Predictions of a model fitted to DFT for materials that may not exist (not calculations):

When amorphous Si–Al–Sr–O–N (17.1 at.% Si, 13.5 at.% Al, 9.2 at.% Sr, 52.9 at.% O and 7.2 at.% N) is calculated with ML-r2SCAN (remark: a learned potential made the glass), the predicted E_gap (incl. tail states) is 3.61 eV. We ran ML-r2SCAN+D3 on amorphous Ga18Ge3Te66S13 (remark: a learned potential made the glass) and found that its predicted electronic gap not counting tail states is 0.99 eV.